compound & symmetry & method & elastic stiffness C12 [GPa] \\
\hline
LaMgBi2 & I4/mmm & ML-r²SCAN+rVV10 & 37 \\
CrZnZrSr$_{2}$NaF$_{12}$ & P-1 & ML-r²SCAN+U & 46 \\
Ag$_{2}$BeGeTe$_{4}$ & I$\bar{4}$ & ML-r2SCAN meta-GGA & 41 \\
Pt$_{6}$Co$_{5}$Si & P4/mmm & ML-r2SCAN meta-GGA & 132 \\
MnCaAs & P4/nmm & ML-r²SCAN+rVV10 & 24 \\
Al$_{4}$Pd$_{2}$LaHf & Amm2 & ML-r2SCAN meta-GGA & 97 \\
Zn$_{2}$TlK$_{2}$F$_{7}$ & P4/ncc & ML-r2SCAN meta-GGA & 44 \\
Mo$_{5}$Fe$_{6}$V & Immm & ML-r2SCAN meta-GGA & 144 \\
ErPtGa & Pnma & ML-r2SCAN meta-GGA & 89 \\
Cu$_{3}$AgY$_{8}$ & R-3m & ML-r²SCAN+rVV10 & 38 \\
Ti$_{3}$MnS$_{6}$ & P-31c & ML-r2SCAN meta-GGA & 31 \\
AlZn$_{3}$Rh$_{4}$ & I4/mmm & ML-r2SCAN meta-GGA & 108 \\